Output of a DFT surrogate for possibly hypothetical materials (not simulated directly).

CaF2(110)/Pb(001) interface / ML-r²SCAN+rVV10 (remark: this method failed a lab check) / W_sep 0.30 J m⁻²